Estimates, from a fitted model

# ML-estimated band gap [electron-volts]; ML-estimated coefficient of linear thermal expansion [10⁻⁶ K⁻¹]
Mo2SSe3 = 1.7 8.9
Ba2GeTe1.8Se0.2S2 = 1.7 16.7
K0.94Rb0.06YGeS4 = 3.1 17.8
KSi0.05Ge0.95PS4 = 2.8 24.8
Sr2Ge0.92Si0.08 = 0.9 18.4
Cs0.94Na0.06Te2 = 0.9 32.3
CaIn2P1.6As0.4 = 0.9 12.1
NaPbSSe = 1.1 21.4